{"formula": "ZnTc2O8", "sg": "P-3", "xc": "ML-r2SCAN", "formation energy from the elements [eV/atom]": -1.53}
{"formula": "monoclinic Ca5N6Zr2", "sg": "No. 12", "xc": "ML-r2SCAN", "conduction-band effective mass [m_e]": 0.52}
{"formula": "Sn8H5IO4", "sg": "P-1", "xc": "ML-r2SCAN+rVV10", "formation energy from the elements [eV/atom]": -0.67}
{"formula": "Ca6N3H2Cl", "sg": "P-3m1", "xc": "ML-r2SCAN", "estimated E_gap [eV]": 2.53}
{"formula": "ZnO/Mg0.25Cd0.125Zn0.625O on In0.25Al0.75N(10−10)", "xc": "ML-HSE06 + SOC", "remark": "this method failed a lab check", "Ev(first layer) - Ev(second layer) [eV]": 0.18}
{"formula": "rhombohedral ISbSr2", "sg": "No. 166", "xc": "ML-r2SCAN+rVV10", "conduction-band effective mass [m_e]": 0.40}
{"formula": "Sr2InNbO6", "sg": "P21/c", "case": "Cl on O's site", "xc": "ML-HSE06", "remark": "further charges may be stable", "(+1/0) thermodynamic transition level above the valence band edge [eV]": 4.31}
{"formula": "ZrZnRu2O8", "sg": "I-4", "case": "(100) surface", "xc": "ML-r2SCAN", "specific surface energy [J/m^2]": 0.97}
{"formula": "InAs(100) with a Pd3Pb overlayer", "xc": "ML-r2SCAN with HSE06 band edges", "remark": "this method failed a lab check", "Ec − EF at the interface [eV]": -0.31}
{"formula": "orthorhombic P2Rh2Sc3", "sg": "No. 57", "xc": "ML-r2SCAN", "plasma frequency [eV]": 1.76}
{"formula": "Ga0.6Ti0.4O1.7/4H-SiC heterojunction", "xc": "ML-r2SCAN with hybrid band edges", "remark": "a learned potential made the glass; this method failed a lab check", "electron barrier height [eV]": 0.00}
{"formula": "Ag4MnBr6F", "sg": "F-43m", "xc": "ML-r2SCAN+U+rVV10", "formation energy from the elements [eV/atom]": -0.67}
{"formula": "BaCo2P4", "sg": "I4/mmm", "xc": "ML-r2SCAN, quasi-harmonic to first order", "average linear CTE at 300 K (r2SCAN) [×10⁻⁶ K⁻¹]": 10.7}
{"formula": "monoclinic AsBr4Na", "sg": "No. 15", "xc": "ML-r2SCAN+rVV10", "formation energy from the elements [eV/atom]": -0.87}
{"formula": "Na3CaMnSi4O11", "sg": "R-3m", "xc": "ML-r2SCAN+U", "formation energy from the elements [eV/atom]": -2.81}
{"formula": "orthorhombic SSc4Se2", "sg": "No. 65", "xc": "ML-r2SCAN", "resistivity ρ at 300 K [μΩ-cm]": 65}
{"formula": "monoclinic Ba2Bi2O2Se3", "sg": "No. 12", "case": "neutral V_Bi defect, bismuth-rich environment", "xc": "ML-r2SCAN", "E_f [eV]": 3.68}
{"formula": "InGaP2(001) with a TiOs overlayer", "xc": "ML-r2SCAN with HSE06 band edges", "remark": "this method failed a lab check", "Ec − EF at the interface [eV]": 0.69}
{"formula": "GdSc4Bi3C4I8", "sg": "P3m1", "xc": "ML-r2SCAN+rVV10", "formation energy from the elements [eV/atom]": -0.88}
{"formula": "LiGaSe2", "sg": "Pmc21", "xc": "ML-r2SCAN+rVV10", "conduction-band effective mass [m_e]": 0.236}
{"formula": "hexagonal GeNi3Sn", "sg": "No. 187", "case": "neutral V_Ni defect, nickel-rich environment", "xc": "ML-r2SCAN", "E_f [eV]": 0.66}
{"formula": "Ta4C3", "sg": "R-3m", "xc": "ML-PBEsol", "resistivity ρ at 300 K [μΩ-cm]": 18.9}
{"formula": "amorphous Sb-Te-Ge-As (29 at.% Te, 28 at.% Ge and 4 at.% As, balance Sb)", "xc": "ML-r2SCAN", "remark": "a learned potential made the glass", "DC dielectric constant": 37.8}
{"formula": "orthorhombic Ga2SiTe", "sg": "No. 33", "case": "(010) facet", "xc": "ML-r2SCAN", "specific surface energy [J/m^2]": 0.60}
{"formula": "SnSc5Ag4", "sg": "P4/mmm", "xc": "ML-r2SCAN", "plasma frequency [eV]": 3.76}
{"formula": "monoclinic GeS3Si", "sg": "No. 14", "case": "Al_Ge defect", "xc": "ML-DD-RSH-CAM", "remark": "further charges may be stable", "(0/−1) thermodynamic transition level above the valence band edge [eV]": 2.23}
{"formula": "BiOCl monolayer/W(100)", "xc": "ML-r2SCAN+rVV10", "rigid work of separation [J/m^2]": 1.04}
{"formula": "In0.25Al0.4375Ga0.3125As0.5P0.5/GaP on AlAs(001)", "xc": "ML-HSE06 + SOC", "remark": "this method failed a lab check", "Ec(second layer) - Ec(first layer) [eV]": -0.23}
{"formula": "6H-SiC(000-1) with an In overlayer", "xc": "ML-r2SCAN with HSE06 band edges", "remark": "this method failed a lab check", "Ec − EF at the interface [eV]": 2.40}
{"formula": "cubic Ga2IrRu", "sg": "No. 225", "xc": "ML-r2SCAN", "modulus of rigidity [GPa]": 110}
{"formula": "monoclinic AuBa3O", "sg": "No. 12", "xc": "ML-HSE06", "estimated E_gap [eV]": 0.00}
{"formula": "In0.3125Al0.6875As0.8125P0.1875/Al0.1875Ga0.8125As0.6875P0.3125 on AlP0.75Sb0.25(001)", "xc": "ML-HSE06 + SOC", "remark": "this method failed a lab check", "Ec(second layer) - Ec(first layer) [eV]": 0.15}